Estimates, from a fitted model

# ML-estimated volume per atom [Å³]; ML-estimated heat of formation [eV/atom]; ML-estimated Debye temperature θ_D [K]; ML-estimated Young modulus [GPa]
ZnK4Sb2: 41.9 -0.51 155 16.1
BaK3NCl4O3: 23.6 -1.86 200 21.8
BiBaCs (P-62m, hexagonal): 47.8 -0.86 110 20.1
Na2Si4Zn3O12 (P-1, triclinic): 12.71 -2.68 448 81
GaCa4N3O: 15.24 -1.51 490 137
HgLiAs: 20.2 -0.35 213 65
W3GdCsO8 (P-1, triclinic): 13.74 -2.47 355 161
Ga0.05Al0.95C2H6SeBr3: 17.33 -0.48 161 11.5